Surrogate-model predictions

| formula | system | method | migration barrier [eV] |
|---|---|---|---|
| 3C-SiC | vanadium interstitial migration, +1 charge state | surrogate DFT (r2SCAN) | 2.76 |